At the ML-HSE06 level, C7H12AgBrN2O7S (P-1) shows an estimated VBM–CBM gap of 3.6 eV.